Estimates from a network trained on simulations

ML-r2SCAN+U run on BiMg16LuO19 in No. 11 finished: estimated bandgap = 2.3 eV
ML-r2SCAN+rVV10 run on (110)-oriented RhCr4O surface in No. 63 finished: γ_surf = 2.2 J m-2
ML-r2SCAN run on La5Co2Sn in I4/mcm, (001) surface finished: WF = 3.4 eV
ML-r2SCAN+rVV10 run on Ni(001) on LaInO3(001) (orthorhombic perovskite structure) (remark: this method failed a lab check) finished: interfacial work of separation = 2.1 J m-2
ML-r2SCAN run on (100)-oriented MnGa8Cu4Au surface in No. 10 finished: WF = 4.5 eV
ML-r2SCAN run on Bi2CrS4 in No. 12 finished: electrical resistivity at 300 K = 136 micro-ohm cm
ML-r2SCAN+rVV10 run on amorphous Te-Ge-Ag (36 at.% Ge and 7 at.% Ag, balance Te) (remark: a learned potential made the glass) finished: formation energy E_f = 0.1 eV/atom
ML-r2SCAN+rVV10 with HSE06 band edges run on Bi2O3(010)/Pd(111) interface finished: Schottky barrier height for electrons = 1.7 eV
ML-r2SCAN run on Gd9Ti2Al3VS21 in P-1 finished: formation energy per atom = -2.0 eV/atom
ML-r2SCAN+rVV10 run on amorphous Si0.309C0.628N0.064:H (6 at.% H, density 2.289 g/cm³) (remark: a learned potential made the glass) finished: tensile modulus = 175 GPa
ML-HSE06 with spin–orbit coupling run on GaAs0.6875P0.3125/Si0.3125Ge0.6875 heterostructure grown on Si0.40625Ge0.59375(001) (remark: this method failed a lab check) finished: hole barrier from GaAs0.6875P0.3125 into Si0.3125Ge0.6875 = -0.4 eV
ML-r2SCAN run on WIr2Ag in P4/mmm finished: shear modulus G = 113 GPa
ML-r2SCAN run on Be dissolved in Co (hcp) at 900 K finished: grain boundary segregation free energy = -0.3 eV
ML-r2SCAN run on NbAu2/InGaP2(110) Schottky junction finished: interfacial energy σ = 1.0 J m-2
ML-HSE06 run on AgInS2 in No. 166, hydrogen in an interstitial position (remark: further charges may be stable) finished: E(+1/0) - E_VBM = 0.9 eV
ML-r2SCAN+rVV10 run on amorphous aluminum silicon yttrium oxide (Y/(Al+Si+Y) = 0.33, Si/(Al+Si+Y) = 0.32) (remark: a learned potential made the glass) finished: tensile modulus = 104 GPa
ML-r2SCAN+rVV10 run on amorphous silicon hafnium boron oxide (Hf/(Si+Hf+B) = 0.22, B/(Si+Hf+B) = 0.18) (remark: a learned potential made the glass) finished: tensile modulus = 63 GPa
ML-r2SCAN, quasi-harmonic to first order run on KNb3O8 in No. 14 finished: r²SCAN orientation-averaged coefficient of linear thermal expansion at 300 K = 9 ppm/°C
ML-r2SCAN+U+rVV10 run on C5H3NO5 in C2/c, (20-1) surface finished: γ_surf = 0.2 J m-2
ML-HSE06 run on ScAl7N8 in No. 8, nitrogen self-interstitial (remark: further charges may be stable) finished: E(0/-1) - E_VBM = 2.8 eV
ML-HSE06 with spin–orbit coupling run on GaAs0.875P0.125/In0.1875Ga0.8125As0.625P0.375 on AlP0.75Sb0.25(001) (remark: this method failed a lab check) finished: hole barrier from GaAs0.875P0.125 into In0.1875Ga0.8125As0.625P0.375 = 0.1 eV
ML-r2SCAN+rVV10 run on RbKTl2Te2 in P-3m1 finished: CBM effective mass = 0.4 m_e
ML-r2SCAN with HSE06's shift run on amorphous tantalum niobium scandium oxide (Nb/(Ta+Nb+Sc) = 0.34, Sc/(Ta+Nb+Sc) = 0.28) (remark: a learned potential made the glass; this method failed a lab check) finished: estimated E_Tauc = 4.4 eV
ML-r2SCAN run on SrMoO4 in I41/a finished: static k value = 9
ML-r2SCAN run on amorphous GeMgAlON (25.5 at.% Ge, 8.5 at.% Mg, 4.6 at.% Al, 50.9 at.% O and 10.4 at.% N) (remark: a learned potential made the glass) finished: energy of formation = -2.1 eV/atom
ML-r2SCAN run on (001)-oriented YLaIr surface in No. 139 finished: WF = 2.7 eV
ML-HSE06 with spin–orbit coupling run on In0.75Al0.1875Ga0.0625As0.75Sb0.25/MgSe heterostructure grown on InP(001) (remark: this method failed a lab check) finished: hole barrier from In0.75Al0.1875Ga0.0625As0.75Sb0.25 into MgSe = 2.2 eV
ML-r2SCAN run on YTiIrZn in No. 216 finished: shear modulus G = 35 GPa
ML-PBEsol run on (0001)-oriented Ti7Sn3H2 surface in No. 191 finished: WF = 3.8 eV
ML-r2SCAN run on Lu6Ti6Ge17 in No. 225 finished: formation energy per atom = -0.6 eV/atom
ML-r2SCAN on a learned potential's paths run on BaCrO4 in No. 14, vacancy-mediated barium self-diffusion, ion charge: 2, path: the easiest finished: Em = 1.6 eV
ML-PBEsol with spin–orbit coupling run on TiW2Tc in No. 216 finished: electrical resistivity at 300 K = 7 micro-ohm cm